Estimated by a model fitted to DFT

Compound & Space group & Case & Method & Remark & Result \\
\hline
anatase TiO2 & - & N_O-C_i complex & ML-predicted HSE06 & - & binding energy for all-neutral constituents 2.8 eV \\
BeO & P63mc & migration of interstitial molybdenum, wurtzite, charge +2 & ML-predicted r2SCAN & - & migration barrier 2.03 eV \\
4H-SiC & - & substitutional B on the C sublattice paired with interstitial F & ML-estimated HSE06 & - & charge-neutral pair binding energy 3.18 eV \\
SiGe, ordered as zinc blende (the real alloy is random) & - & interstitial Cu atom and a vacancy on the Si sublattice side by side & ML-estimated HSE06 & shallow levels aren't counted & +1/0 level, VBM-referenced 0.04 eV \\
ferroelectric orthorhombic HfO2 & - & W in place of one Hf atom beside S in place of one O atom & estimated HSE06 & - & energy released by the reaction S_O(0) + W_Hf(-2) → S_O–W_Hf(-2) 1.2 eV \\
ZnO & - & interstitial Cr atom in charge state +1, wurtzite & ML-predicted HSE06 & - & rate-limiting migration barrier 0.65 eV \\
wurtzite AlN & P63mc & interstitial Be next to interstitial K & estimated HSE06 & - & binding energy (positive if they attract) (Be_i(0) + K_i(+1) → Be_i–K_i(+1)) 0.47 eV \\
α-quartz SiO2 & - & Na_Si-Li_i complex & ML-HSE06 & - & binding energy, neutral complex from neutral partners 7.71 eV \\
AlAs & F-43m & interstitial Ru atom [+1], zinc-blende & ML-predicted r2SCAN & - & long-range migration barrier 1 eV \\
HfZrO4 & Pc & Ga on O's site next to interstitial H, an ordered alloy & estimated HSE06 & - & complex binding energy, Ga_O(+5) + H_i(+1) → Ga_O–H_i(+6) -0.41 eV \\
zircon, ZrSiO4 & - & P on Si's site next to interstitial Fe & ML-predicted HSE06 & - & reaction energy gain for P_Si(+1) + Fe_i(+3) → P_Si–Fe_i(+4) -1.18 eV \\
ZnTe & - & Pt atom at an interstitial site in the +2 charge state, zinc-blende & surrogate r2SCAN & - & migration barrier 0.94 eV \\
bulk 2H-WS2 & - & nearest-neighbour pair of substitutional Nb on the W site and substitutional Y on the W site & ML-predicted HSE06 & - & complex binding energy, Nb_W(-1) + Y_W(0) + h⁺ → Nb_W–Y_W(0) 0.3 eV \\
α-Al2O3 & - & first-neighbour pair formed by the Al vacancy and a vacancy on the Al sublattice & ML-predicted HSE06 & shallow levels aren't counted & position of the -5/-6 level above the VBM 2.99 eV \\
bulk hexagonal BN & - & nearest-neighbor pair of interstitial O and a Zn atom occupying a B site & surrogate HSE06 & - & binding energy associated with Zn_B(-1) + O_i(-2) → Zn_B–O_i(-3) -0.81 eV \\
cubic In2O3 & - & interstitial Be atom and a single Cu interstitial on neighbouring sites & ML-HSE06 & shallow levels aren't counted & ε(+4/+3) above the valence band maximum 0.76 eV \\
silicon & - & extra, interstitial Cu atom paired with a Si interstitial & surrogate HSE06 & shallow levels aren't counted & +1/0 charge-state transition energy above the VBM 0.46 eV \\
monoclinic Ga2O3 & - & In on Ga's site next to Lu on Ga's site & estimated HSE06 & - & binding energy for E_F pinned at the host's own trapped hole's level -0.02 eV \\
monoclinic ZrO2 & P21/c & vacancy of O next to interstitial C & ML-HSE06 & - & fixed-charge binding energy (q = +4) 0.58 eV \\
In0.5Ga0.5As, with In and Ga in alternate (001) planes (the real alloy is mostly random) & - & Al-on-Ga substitution immediately neighbouring substitutional Na on the In site & ML-predicted HSE06 & - & E_B (neutral) 0.03 eV \\
crystalline InGaZnO4, with Ga and Zn ordered in rows & - & F_O-Mg_Ga pair & ML-estimated HSE06 & - & charge-neutral pair binding energy 3.27 eV \\
wurtzite GaN & P63mc & interstitial Ga next to interstitial N & ML-HSE06 & shallow levels aren't counted & depth of the +2/0 level below the CBM 0.76 eV \\
hafnon, HfSiO4 & - & substitutional Mo on the Hf sublattice paired with a vacant Hf site & ML-HSE06 & - & association energy for Mo_Hf(+2) + v_Hf(0) → Mo_Hf–v_Hf(+2) 0.07 eV \\
2H-WSe2 & P63/mmc & one Ti atom in place of a host W atom adjacent to Ta at a site normally held by W & surrogate HSE06 & shallow levels aren't counted & ε(-2/-3) − E_V 1.17 eV \\